compound & symmetry & theory & cohesive energy [eV/atom] \\
\hline
Pb4Ag2NiTl2S6 & P-1 & ML-r2SCAN+rVV10 & 3.52 \\
C8H8N2Se & P21/c & ML-r2SCAN+rVV10 & 4.86 \\
CoSc4Ge3 & P-62m & ML-r²SCAN & 4.82 \\
K2ZnAu2 & Cmce & ML-r2SCAN+rVV10 & 2.45 \\
La2Au3Ag3 & Immm & ML-r²SCAN & 3.88 \\
Nb2P2B & P-1 & ML-r²SCAN & 5.99 \\
K2H2P2O6·2H2O & P21/c & ML-r²SCAN & 4.26 \\
NbMg4N4 & P21/c & ML-r²SCAN & 4.61 \\